A fitted model's guesses for materials that may not exist

monoclinic Zr2GeSi (P21/m); ML-DFT (r2SCAN); percentage of solar radiation absorbed by an opaque slab: 45.4 %
hexagonal InAsS2 (P63/mmc); ML-r2SCAN+rVV10; percentage of solar radiation absorbed by an opaque slab: 67.0 %
tetragonal Sn4AgIr3Ca2 (P-4m2); ML-DFT (r2SCAN); percentage of solar radiation absorbed by an opaque slab: 36.6 %
hexagonal Sc8La4B3Br12Cl6 (P63/mmc); ML-DFT (r2SCAN); percentage of solar radiation absorbed by an opaque slab: 73.6 %